Estimated by a model fitted to DFT

We ran ML-predicted r²SCAN+rVV10 on a film of R-3m Y2C (0001) on Pm-3m HoRh (111) and found that its work of separation is 2.61 J/m².
We ran ML-predicted r²SCAN+rVV10 on R-3m B(10-11) on R-3m RbLaSe2(0001) and found that its work of separation is 0.36 J/m².
We ran ML-predicted r²SCAN+rVV10 on P213 RhSi(100) on Fm-3m PbTe(110) (remark: this method failed a lab check: work of separation) and found that its work of separation is 1.09 J/m².
When a film of Fm-3m Cu (110) on Fd-3m Bi2Ir2O7 (111) is calculated with ML-predicted r²SCAN+rVV10, the work of separation is 1.98 J/m².